Calculated results with some random noise added

A nearest-neighbor pair of tin on the hafnium site and nitrogen at an oxygen site in monoclinic HfO2 (P21/c) was studied in approximate HSE06 (remark: some electrons of N_O–Sn_Hf(-3) may be the host's own), where its thermodynamic charge transition level (-1/-3) from the valence band equals 4.88 eV.